# Approximate values from a learned model (not simulated directly)

## Al4As2Se3 [Imm2]
ML-r2SCAN results
electronic dielectric permittivity ε$_{el}$ (r2SCAN meta-GGA): 6.5

## kalsilite KAlSiO$_4$ [P31c, No. 159], Mg$_\text{Al}$
an ML model of the study of a defect (r2SCAN, against HSE06's band edges) results
remark: further charges may be stable
ΔH$_f$ of the defect at E$_F$ = E$_{VBM}$ + E$_g$/2 in its most favorable growth limit: 0.5 eV

## HoNbO3 [Ima2]
ML-HSE06 results
optical permittivity ε$_{opt}$: 6.4

## triclinic ordered Mg$_{0.5}$Zn$_{0.5}$TiGa$_2$N$_4$ [P1, No. 1]
ML-r2SCAN results
electronic dielectric permittivity ε$_{el}$ (r2SCAN meta-GGA): 6.1

## monoclinic Ca$_3$CuGa$_3$ [Pm, No. 6]
ML-r2SCAN results
ω$_p$: 3.4 eV

## a-Bi$_{0.62}$Zr$_{0.21}$Hf$_{0.17}$O$_{1.69}$
ML-r2SCAN+rVV10 results
remark: a learned potential made the glass
elastic modulus: 67 GPa

## a-Hf$_{0.52}$Y$_{0.31}$Si$_{0.17}$O$_{1.85}$
ML-r2SCAN with HSE06's shift results
remark: a learned potential made the glass; this method failed a lab check
predicted optical band gap (Tauc): 5.7 eV

## monoclinic AlPaBr$_6$Cl$_2$(011) surface [C2, No. 5]
ML-r2SCAN results
ionization energy: 7.7 eV

## a-Se$_{0.71}$Ge$_{0.24}$Te$_{0.05}$
ML-r2SCAN+rVV10 results
remark: a learned potential made the glass
energy of formation from the elements: -0.1 eV per atom

## cubic Si$_{12}$H$_8$Ag$_2$N$_8$O$_6$ [Pn$\bar{3}$m, No. 224]
ML-r2SCAN+rVV10 results
CBM effective mass: 2.0 m_e

## gallium telluride monolayer on an iridium ditelluride electrode
ML-r2SCAN+rVV10 with HSE06 band edges results
remark: this method failed a lab check
n-type Schottky barrier height: 1.1 eV

## orthorhombic Zr$_3$SiO(111) surface [Cmcm, No. 63]
ML-RPBE results
S adsorption energy (RPBE): -3.3 eV

## monoclinic NpTaO$_6$ [C2/m, No. 12], at T = 300 K
ML-r2SCAN results
k$_L$ (no isotope scattering): 7 W m⁻¹ K⁻¹

## cubic Zr$_6$N$_2$Au [Pm$\bar{3}$n, No. 223]
ML-r2SCAN results
bulk elastic modulus: 162 GPa

## platinum diselenide monolayer on a tin(101) electrode
ML-r2SCAN+rVV10 results
unrelaxed work of adhesion: 0.5 J m-2

## amorphous Zr47W34C19 oxide
ML-r2SCAN+rVV10 results
remark: a learned potential made the glass
density ρ: 5.1 g/cm^3